Surrogate-model predictions for materials that may not exist.

ML-r2SCAN gives lithium metathiogermanate (Li2GeS3) (P-4m2, No. 115) a mean polar LO phonon energy of 47.6 meV.